Estimates, from a fitted model

In what follows, the ML-estimated shear modulus of CeNbV is taken as 26 GPa.
In what follows, the ML-estimated shear modulus of P-3m1 Be3P2 is taken as 110 GPa.